Compound, Symmetry, Method, Elastic modulus c66 [GPa]
CaBiO2F, "Pc, monoclinic", ML-r²SCAN, 23.7
SrCaMgN2, "Cmm2, orthorhombic", ML-r²SCAN, 53.6
MgCu8, "I4/mmm, tetragonal", ML-r²SCAN, 22.9
GdMo16O44, P1, ML-r²SCAN+U, 30.7
SrPt2GaAl, "I-4m2, tetragonal", ML-r²SCAN, 21.5
Ag2HgSnS4, "P-42m, tetragonal", ML-r²SCAN+U and PBEsol+U, 16.8
C2H2AgFN2Te2, "P212121, orthorhombic", ML-r²SCAN+rVV10, 10.5
SrAl5P6, C2/m, ML-r²SCAN+rVV10, 33.7
Co3NiAl4, "P4/mmm, tetragonal", ML-r²SCAN, 150.3
Ru4Sn3B2, P4/mmm, ML-r²SCAN, 89.1
Sc5Mg, C2/m, ML-r²SCAN, 43.3
ScRh3Si2, "Imma, orthorhombic", ML-r²SCAN, 94.2
Ca6Pd2Ag, "Immm, orthorhombic", ML-r²SCAN, 17.3
Ca5Ag4, "C2/m, monoclinic", ML-r²SCAN, 16.8
ordered ZrMg0.25Zn0.75, "P4/mmm, tetragonal", ML-r²SCAN, 57.4
LiZrVO4, "Imma, orthorhombic", ML-r²SCAN+U, 53.4
Zr6Al2Fe22Cu3Pt3, "Pm, monoclinic", ML-r²SCAN, 72.9
MnAl2HgTe5, "Cc, monoclinic", ML-r²SCAN+rVV10, 17.0
Ti4FeCu2SnSe6, "P-42m, tetragonal", ML-r²SCAN, 36.9
ordered Er2Ge0.5Si0.5S, "I-4m2, tetragonal", ML-r²SCAN, 50.7
MgCa3O4, "Cm, monoclinic", ML-r²SCAN, 31.5
La4Rh2Pd5, "P2/m, monoclinic", ML-r²SCAN, 27.6
Zr2Ni3In3, "Pmmm, orthorhombic", ML-r²SCAN, 62.5
HfSbLiSi2, "C2/m, monoclinic", ML-r²SCAN, 56.0
Sr4LaSe5, "I4/mmm, tetragonal", ML-r²SCAN+rVV10, 64.4
CaLa8Y5In2Ga4, "Cmmm, orthorhombic", ML-r²SCAN, 26.9
CrTi5(AsO4)6, "P1, triclinic", ML-r²SCAN+U, 43.1
BaCa2SnO5, Immm, ML-r²SCAN, 45.2
Th3FeNi2Os, "Pnma, orthorhombic", ML-r²SCAN, 29.2
Sr3Al2SnZn, "Imm2, orthorhombic", ML-r²SCAN, 29.3
Mg5V4Cu, "P4/mmm, tetragonal", ML-r²SCAN, 46.6
Rh3Si, "Pnma, orthorhombic", ML-r²SCAN, 96.2